Predictions of a model fitted to DFT (not first-principles results).

Crystal & Method & Remark & Electron barrier [eV] \\
\hline
RhPb on a 6H-SiC (0001) substrate & ML-r2SCAN with HSE06 band edges & this method failed a lab check & 1.09 \\
Ni2Si on 6H-SiC(0001) & ML-r2SCAN with HSE06 band edges & this method failed a lab check & 1.28 \\
Ta$_5$Sb$_4$ on an InGaP$_2$ (001) substrate & ML-r2SCAN with HSE06 band edges & this method failed a lab check & 0.90 \\
ScPd on In2AsP(001) & ML-r2SCAN with HSE06 band edges & this method failed a lab check & -0.25 \\
Rh2Sn on H-terminated diamond(110) & ML-r2SCAN with HSE06 band edges & this method failed a lab check & 4.91 \\
Pt2Sn3 on AlGaN2(10-10) & ML-r2SCAN with HSE06 band edges & this method failed a lab check & 2.13 \\
YS on a β-Ga$_2$O$_3$ (100) substrate & ML-r2SCAN with HSE06 band edges & this method failed a lab check & 0.11 \\
LaPt$_2$ on a diamond (111) substrate & ML-r2SCAN with HSE06 band edges & this method failed a lab check & 4.03 \\
Ti3AlC2 on AlP(001) & ML-r2SCAN with HSE06 band edges & this method failed a lab check & 0.42 \\
MoB on a Si (001) substrate, with interfacial S & ML-r2SCAN with HSE06 band edges & this method failed a lab check & 0.50 \\
NiAs$_2$ on a CdTe (001) substrate & ML-r2SCAN with HSE06 band edges & this method failed a lab check & 0.59 \\
ScNi$_2$Ga on a diamond (001) substrate & ML-r2SCAN with HSE06 band edges & this method failed a lab check & 4.07 \\
VNi$_2$Ga on a Ga$_2$AsSb (001) substrate & ML-r2SCAN with HSE06 band edges & this method failed a lab check & 0.03 \\
CoAs on a SiGe (001) substrate & ML-r2SCAN with HSE06 band edges & this method failed a lab check & 0.72 \\
RhGe on a 4H-SiC (000$\bar{1}$) substrate & ML-r2SCAN with HSE06 band edges & this method failed a lab check & 1.29 \\
ErAu$_2$ on a Si (001) substrate, with interfacial Sb & ML-r2SCAN with HSE06 band edges & this method failed a lab check; 4f levels left out & 0.17 \\
Ti$_2$N on a Si (001) substrate, with interfacial Au & ML-r2SCAN with HSE06 band edges & this method failed a lab check & 0.45 \\
TiIr on a Si (001) substrate & ML-r2SCAN with HSE06 band edges & this method failed a lab check & 0.39 \\
TaIr on β-Ga2O3(100) & ML-r2SCAN with HSE06 band edges & this method failed a lab check & 0.34 \\
YGa$_2$ on a 3C-SiC (001) substrate & ML-r2SCAN with HSE06 band edges & this method failed a lab check & 0.49 \\
TiOs on GaN(10-10) & ML-r2SCAN with HSE06 band edges & this method failed a lab check & 0.59 \\
NiB on AlGaN2(000-1) & ML-r2SCAN with HSE06 band edges & this method failed a lab check & 1.54 \\
PdSn$_4$ on an InP (110) substrate & ML-r2SCAN with HSE06 band edges & this method failed a lab check & 0.40 \\
Ta5B6 on AlGaN2(0001) & ML-r2SCAN with HSE06 band edges & this method failed a lab check & 2.14 \\